1. PdY2 (Imma), neutral Pd vacancy, Pd-rich: ML-DFT (r2SCAN) unrelaxed formation energy 2.9 eV
2. Rb3B6SbS13 (P21/c, monoclinic): ML-DFT (r2SCAN) density 2.6 g/cm³
3. K4Hf4Cd2Si3Se18 (P1, triclinic): ML-r2SCAN and r2SCAN+rVV10 highest polar longitudinal frequency 464 cm-1
4. CuPS3 (C2/m): ML-r2SCAN+rVV10 vibrational free energy (298 K) 3 meV/atom
5. Ti4Ga3Fe4SnO24 (C2221, orthorhombic): ML-r2SCAN+U+rVV10 size of the spin polarisation at Fermi level 94 %
6. Cs3Mn3AlIn7Sb2As8 (R3m, rhombohedral): ML-r2SCAN+rVV10 largest atomic moment 4 μB
7. Y2Ir2AlSn3 (I4/mmm, tetragonal): ML-DFT (r2SCAN) transverse sound speed 2.3 km/s
8. CsRbTl2Te2 (P-3m1, trigonal): ML-DFT (r2SCAN) r2SCAN gap without the coupling 1.7 eV
9. C15H18Cl2O2S (P-1): ML-r2SCAN + SOC conduction spin splitting 0 meV
10. LaSc2Al3 (P6/mmm, hexagonal): ML-DFT (r2SCAN) daylight through a 10 nm film 23 %
11. Cu2UO2(AsO4)2 (C2/m, monoclinic): ML-DFT (r2SCAN) electron density of states mass 12 m_e
12. ScTi2FeN (P4/mmm, tetragonal): ML-DFT (r2SCAN) elastic constant (C12) 72 GPa
13. Sr3MnO4 (Pca21, orthorhombic), temp. 300 K: ML-r2SCAN+rVV10 tunnelling percent of conductivity 11
14. BiO(TaO4) (P212121): ML-DFT (r2SCAN) net moment 0.00 μB/atom
15. Al3GaAg4Ge4 (P3m1, trigonal): ML-DFT (r2SCAN) mean interband ε2 from 800 to 2500 nm 35
16. NpAsTe (P4/nmm, tetragonal): ML-DFT (r2SCAN) net moment 0.01 μB/atom
17. CdGa4Sb4Te (R3m, rhombohedral): ML-DFT (r2SCAN) highest longitudinal phonon frequency at gamma 234 cm-1
18. C14H11CdClN4O (P-1, triclinic): ML-r2SCAN+rVV10 shifted to the HSE06 gap estimated onset above band gap 0.06 eV
19. K2CeTa2GeSe13 (P-1, triclinic): ML-r2SCAN+rVV10 volume 28 Å³/atom
20. double perovskite Ca2LaTaO6: ML-r2SCAN shifted to the HSE06 gap Abbe number 37
21. MnMgSb (P21/m, monoclinic): ML-DFT (r2SCAN) volume 21 Å³/atom
22. Ca3Au2Ga9 (Immm): ML-DFT (r2SCAN) estimated band gap with spin-orbit coupling 0.0 eV
23. SnTiPd (Cmcm, orthorhombic): ML-DFT (r2SCAN) Young's modulus 110 GPa
24. In2Ga3Rh (Fd-3m, cubic): ML-DFT (r2SCAN) (remark: probably metallic, and in good metals electrons carry most of the heat) minimum lattice thermal conductivity 0.60 W/(m K)